Surrogate-model predictions

Within surrogate HSE06, substitutional Ba on the Zr site and the V_Si defect on neighbouring sites in ZrSiO4 [I41/amd] (remark: shallow levels aren't counted) is found to have a transition level above valence band (+1/0) of 0.54 eV. Within ML-predicted HSE06, a single C interstitial adjacent to Si at a site normally held by B in cubic BN (remark: shallow levels aren't counted) is found to have a 0/-1 thermodynamic level (from VBM) of 3.7 eV. Within ML-HSE06, one Ba atom in place of a host Hf atom directly beside Si occupying one O site in HfZrO4 [Pc] (an ordered alloy) (remark: shallow levels aren't counted) is found to have a 0/-2 level relative to the VBM of 3.44 eV. A single Ni interstitial paired with the Si_Hf substitutional defect at nearest-neighbour distance in monoclinic HfO2 was studied in estimated HSE06 (remark: shallow levels aren't counted), where its ε(+1/0) above the valence band maximum equals 3.21 eV. Within surrogate HSE06, Na on Al's site next to a vacancy of Al in theta-Al2O3 [C2/m] (remark: shallow levels aren't counted) is found to have a location of ε(-2/-3) above the valence band edge of 2.38 eV. Within estimated HSE06, a P_Zn substitution beside Hf replacing a Zn atom in wurtzite ZnO [P63mc] (remark: shallow levels aren't counted) is found to have a +5/+3 level, VBM-referenced of 1.03 eV. Ca on Si's site next to Te on O's site in quartz (SiO2) [P3221] was studied in ML-estimated HSE06 (remark: shallow levels aren't counted), where its +3/+2 level, VBM-referenced equals 1.15 eV. Within ML-estimated HSE06, Ta replacing a W atom beside In substituting for W in 2H-WSe2 [P63/mmc] (remark: shallow levels aren't counted) is found to have a position of the 0/-1 level above the VBM of 0.22 eV. Within estimated HSE06, N on C's site next to vanadium (V, which isn't a vacancy) on C's site in C [Fd-3m] (remark: shallow levels aren't counted) is found to have a trap level E_t − E_v (−/2−) of 5.19 eV. The nearest-neighbour configuration of the C_Y substitutional defect and the Ca-on-Y substitution in cubic Y2O3 was studied in estimated HSE06 (remark: shallow levels aren't counted), where its transition level above valence band (-2/-4) equals 4.92 eV. Within surrogate HSE06, the O vacancy beside Nb on the Si site in hafnon, HfSiO4 (remark: shallow levels aren't counted) is found to have a ε(-1/-2) referenced to the valence band edge of 6.12 eV. The Nb_Mg-Be_i pair in B1 MgO was studied in surrogate HSE06 (remark: shallow levels aren't counted), where its +4/+3 thermodynamic level (from VBM) equals 2.86 eV. Within ML-estimated HSE06, Sn on In's site next to interstitial C in zinc-blende InP (remark: shallow levels aren't counted) is found to have a +1/0 level, VBM-referenced of 0.87 eV. Substitutional Ti on the Al site and interstitial H side by side in wurtzite AlN was studied in ML-predicted HSE06 (remark: shallow levels aren't counted), where its transition level above valence band (+2/0) equals 2.3 eV. One Ga atom in place of a host Ge atom paired with interstitial Cu at nearest-neighbour distance in rutile GeO2 was studied in ML-HSE06 (remark: shallow levels aren't counted), where its ε(+2/+1) above the valence band maximum equals 0.36 eV. A nearest-neighbor pair of tungsten replacing a molybdenum atom and strontium replacing a molybdenum atom in bulk 2H-MoS2 was studied in ML-predicted HSE06 (remark: shallow levels aren't counted), where its (-1/-2) level measured from the valence band maximum equals 0.7 eV.